Surrogate-model predictions

compound  symmetry  system  functional  remark  result
zinc blende ZnSe  -  (Al$_{Zn}$–Ti$_{Zn}$) defect complex  surrogate HSE06 hybrid DFT  shallow levels aren't counted  transition level ε(+/2+) measured from the VBM 1.22 eV
quartz-type germanium dioxide  -  (Cl$_{O}$–In$_{Ge}$) defect complex  estimated HSE06 hybrid DFT  shallow levels aren't counted  transition level ε(+/2+) measured from the VBM 0.15 eV
α-Al2O3  R-3c  Si on Al's site next to interstitial Mn  estimated HSE06 hybrid DFT  shallow levels aren't counted  transition level ε(2+/3+) measured from the VBM 2.93 eV
β-gallium oxide  -  (N$_{O}$–O$_{i}$) defect complex  ML-predicted HSE06 hybrid DFT  shallow levels aren't counted  transition level ε(0/+) measured from the VBM 2.22 eV
hafnium oxide (HfO$_{2}$)  Pca2$_{1}$  (Fe$_{Hf}$–Lu$_{Hf}$) defect complex  ML-HSE06 hybrid DFT  shallow levels aren't counted  transition level ε(3-/2-) measured from the VBM 3.59 eV
w-aluminum nitride  -  (C$_{N}$–Fe$_{Al}$) defect complex  ML-HSE06 hybrid DFT  shallow levels aren't counted  transition level ε(+/4+) measured from the VBM 0.56 eV
zinc-blende GaAs  F-43m  Si on As's site next to Y on Ga's site  surrogate HSE06 hybrid DFT  shallow levels aren't counted  transition level ε(-/0) measured from the VBM 0.24 eV
m-zirconia  -  (W$_{Zr}$–Li$_{i}$) defect complex  ML-estimated HSE06 hybrid DFT  shallow levels aren't counted  transition level ε(2+/3+) measured from the VBM 2.82 eV
A-lanthanum oxide  -  (Mo$_{La}$–V$_{La}$) defect complex  ML-predicted HSE06 hybrid DFT  shallow levels aren't counted  transition level ε(6-/5-) measured from the VBM 5.29 eV
alpha-quartz SiO2  P3221  Mg on Si's site next to a vacancy of Si  ML-estimated HSE06 hybrid DFT  shallow levels aren't counted  transition level ε(2-/-) measured from the VBM 3.7 eV
rhombohedral lanthanum aluminate  -  (Cd$_{La}$–Ga$_{La}$) defect complex  ML-HSE06 hybrid DFT  shallow levels aren't counted  transition level ε(+/2+) measured from the VBM 0.2 eV
ZrSiO4  I41/amd  Sn on Si's site next to W on Si's site  estimated HSE06 hybrid DFT  shallow levels aren't counted  transition level ε(2-/0) measured from the VBM 5.61 eV